SrGe2S5 (Pnma) by ML-r²SCAN+rVV10, without spin-orbit coupling => conduction-band effective mass 0.8 mₑ
Hf3SiC2 (P63/mmc) by ML-r2SCAN (remark: without LO-TO splitting) => maximum zone-center phonon frequency (no LO-TO splitting) 624 1/cm
ThBaCo4 (Pmma), (211) surface by ML-r2SCAN => work function Φ 2.8 eV
Ba16La7Al48Ag (P6/mmm) by ML-r2SCAN => shear modulus 34 GPa
YAg3PdO4(0001) surface (P3) by ML-r²SCAN+rVV10 => surface formation energy 1.0 J/m²
Ge2(CN2)N2(1 0 0) surface (Aea2) by ML-r2SCAN => surface formation energy 0.9 J/m²
orthorhombic SrCaSn(100)/hexagonal tungsten disulfide (0001) interface by ML-r²SCAN+rVV10 with HSE06 band edges => hole barrier from SrCaSn into WS2 1.2 eV
hexagonal beryllium(10-10)/antifluorite magnesium silicide (110) junction by ML-r²SCAN+rVV10 (remark: this method failed a lab check) => ideal work of separation 1.7 J/m²
Sb8Te20As8Se3S (Pbcm), V_Te center by ML-HSE06 (remark: further charges may be stable) => (-/0) charge transition level above the VBM 0.4 eV
U (P63/mmc), dilute solid solution of niobium by ML-r2SCAN => solution energy E_sol (elemental solute reference) 0.2 eV
ZnxCd1−xTe (x = 0.0625)/Hg0.375Zn0.125Cd0.5Te grown on InAs(001) by ML-HSE06 + spin-orbit coupling (remark: this method failed a lab check) => electron barrier from Zn0.0625Cd0.9375Te into Hg0.375Zn0.125Cd0.5Te -0.4 eV
Zr2ZnIn(1 0 1) surface (P4/mmm) by ML-r2SCAN => surface formation energy 1.6 J/m²